Estimates, from a fitted model

Columns: ML-estimated bandgap [eV]; ML-estimated thermal conductivity [W/(cm K)]; ML-estimated static dielectric constant; ML-estimated heat of formation [eV/atom]
Si0.7Ir0.3O2, 1.8 0.079 6.0 -2.3
ZnCd2As2 (#164), 0.41 0.0143 26.2 -0.18
Mg4Ga8Ge15, 0.52 0.090 26.5 -0.08
Nd5Si2Se12, 1.8 0.0088 16.6 -1.6
K4Si3Se14, 2.2 0.0089 8.6 -0.75
ErB66, 0.9 0.58 11.0 -0.13
As0.02P0.98, 0.46 0.169 12.0 -0.02
LaMnP0.08As0.92O, 1.0 0.0473 19.2 -2.1
GeV2O7, 2.7 0.0424 11.1 -2.2
Sr0.05Eu0.95ErCuS3, 1.9 0.0135 14.0 -1.9
Ag2GeSe1.64S1.36, 1.5 0.00215 11.3 -0.26
BiSmS3, 1.1 0.0069 40.5 -1.3
Cu2Zn0.39Cd0.61SnS4, 1.4 0.0283 10.9 -0.55
Y1.96Fe0.04O3, 4.7 0.088 12.2 -3.9
EuTi2SbO8, 3.3 0.0390 29.9 -2.9
Cu2Zn0.8Cd0.2SnS4, 1.5 0.0335 10.7 -0.58
SrLa2Fe2NiSe8, 0.49 0.0088 21.7 -1.3
ErMoO4Br, 2.8 0.0270 10.4 -2.6
Cs2Ba3(V2O7)2 (P212121), 3.1 0.0123 10.9 -2.8
K3Rh3Sn7Se20, 1.3 0.0113 12.8 -0.62
Cu2As2GeSe6, 1.3 0.0109 15.4 -0.23
LiSnP, 0.9 0.0393 16.5 -0.44
BrO8S3Sr3, 5.2 0.0143 8.8 -2.4
Ga6CoNi3Se12S, 1.4 0.0240 11.8 -0.62
RbW2S4F5, 2.5 0.0137 10.4 -1.8
Cd2SiGe0.95P4Sn0.05, 2.1 0.071 12.5 -0.23
Zn0.5Be0.5Se, 3.7 0.088 8.4 -0.9
In0.85Ga0.15As, 0.50 0.079 14.9 -0.30
Li2CoGe3S8, 2.4 0.0176 8.5 -0.71
BaLi2Cd4Si2S10, 3.2 0.0092 10.5 -1.1
ZnPrKS3, 3.1 0.0133 11.7 -1.7
Mg2Ge0.84Si0.16, 0.70 0.0398 21.5 -0.34